compound & space group & system & functional & VBM depth below vacuum [eV] \\
\hline
Mn4Nb2O9 & Pbcn, orthorhombic & (100) facet, from the bulk band edges & ML-r2SCAN+U & 4.6 \\